{"compound": "bilayer La2I5", "method": "ML-r2SCAN+rVV10", "remark": "this method failed a lab check", "W_sep [J/m^2]": 0.22}
{"compound": "bilayer CuI", "method": "ML-r2SCAN+rVV10", "remark": "this method failed a lab check", "W_sep [J/m^2]": 0.26}
{"compound": "bilayer AsI3", "method": "ML-r2SCAN+rVV10", "remark": "this method failed a lab check", "W_sep [J/m^2]": 0.21}
{"compound": "bilayer VSiTe3", "method": "ML-r2SCAN+rVV10", "remark": "this method failed a lab check", "W_sep [J/m^2]": 0.29}